Q: What does ML-r²SCAN give for Ra2Hf3O8 (space group P63mc)?
A: The vibrational free energy (1000 K) is -285 meV/atom.

Task: estimate the ML-r²SCAN+U result for VHfSc2O6 (space group R3, No. 146).
Answer: electron mass (in the ab plane) 5 m_e

Q: What does ML-r²SCAN+U give for Al2Ni7O10 (space group P2_1/m, No. 11)?
A: The density is 5.9 g/cm³.

Q: What does ML-r²SCAN give for AlLuSrBaH10 (space group P-4m2, No. 115)?
A: The elastic constant (C11) is 91 GPa.